Surrogate-model predictions

Crystal & Symmetry & Case & Theory & Result \\
\hline
4H-SiC & - & Re atom occupying a C lattice site neighboring a P atom occupying a C lattice site (Re_C–P_C) & ML-predicted hybrid DFT (HSE06) & pairing energy (neutral pair from neutral constituents, positive = bound) 0.57 eV \\
polar orthorhombic HfO₂ & Pca2₁ & Mg atom occupying a Hf lattice site neighboring a Lu atom occupying a Hf lattice site (Mg_Hf–Lu_Hf) & ML-hybrid DFT (HSE06) & pairing energy ((Lu_Hf–Mg_Hf)′′′ formed from Lu_Hf′ + Mg_Hf′′, positive = bound) -0.27 eV \\